Machine-learning estimates, not calculations

Task: estimate the estimated r2SCAN+rVV10 result for Pm-3m Pd3Sn(111) on R-3 CaSnO3(0001) (remark: this method failed a lab check: work of separation).
Answer: work of separation per unit area 0.7 J m⁻²

Task: estimate the estimated r2SCAN+rVV10 result for Pd (111) (Fm-3m) grown on MoO2 (100) (P21/c).
Answer: work of separation per unit area 2.1 J m⁻²

Q: What does estimated r2SCAN+rVV10 give for LiGa (100) (Fd-3m) grown on Bi3Se4 (0001) (R-3m)?
A: The work of separation per unit area is 1.2 J m⁻².

Task: estimate the estimated r2SCAN+rVV10 result for Rh (100) (Fm-3m) grown on SrCO3 (101) (Pnma) (remark: this method failed a lab check: work of separation).
Answer: work of separation per unit area 0.8 J m⁻²